Surrogate-model predictions

compound & theory & remark & result \\
\hline
film of YAg(111) on K$_2$S(111) & ML-r2SCAN+rVV10 & this method failed a lab check: work of separation & work per unit area to separate the interface into two free surfaces 1 J/m2 \\
film of Fe$_2$B(101) on Pd$_3$S(111) & ML-r2SCAN+rVV10 & - & work per unit area to separate the interface into two free surfaces 3 J/m2 \\
film of LaCu$_2$(0001) on FeAl$_6$(001) & ML-r2SCAN+rVV10 & - & work per unit area to separate the interface into two free surfaces 3.1 J/m2 \\
P42/mnm TaO2(100) on Pca21 ZrO2(100) & ML-r2SCAN+rVV10 & this method failed a lab check: work of separation & work per unit area to separate the interface into two free surfaces 2 J/m2 \\
Pd(111) on LiCl(001) (rock salt structure) & ML-r2SCAN+rVV10 & this method failed a lab check: a work of adhesion's change between two substrates & reversible work per unit area to separate the interface into two free surfaces 0.6 J/m2 \\
film of Ag(111) on Zr$_5$Al$_3$C(10$\bar{1}$0) & ML-r2SCAN+rVV10 & - & work per unit area to separate the interface into two free surfaces 2.5 J/m2 \\
film of TaTe$_4$(100) on VB(010) & ML-r2SCAN+rVV10 & - & work per unit area to separate the interface into two free surfaces 2.3 J/m2 \\
MoC(10$\bar{1}$0) covered by Bi(0001) & ML-r2SCAN+rVV10 & this method has passed no lab check, and failed one on pairs that react & reversible work per unit area to separate the interface into two free surfaces 0.9 J/m2 \\